Neural-network predictions for known or invented materials:

CaPd2Ge2 (space group I4/mmm), Ge and Pd on each other's sites, charge: 0; ML-DFT (r2SCAN); energy to exchange two nearby atoms: 1.26 eV
HgCd4ZnTe2Se4 (space group P1), Se and Hg on each other's sites, charge: 0; ML-r2SCAN+rVV10; energy to exchange two nearby atoms: 3.03 eV
SrMgZr2In5Mo (space group P-4m2), In and Mo on each other's sites, charge: 0; ML-DFT (r2SCAN); energy to exchange two nearby atoms: 1.02 eV
monoclinic Cd2In3Ga3As6P4 (space group #15), (Ga_In + In_Ga) defect complex, charge: 0; ML-r2SCAN+rVV10; energy to exchange two nearby atoms: 0.05 eV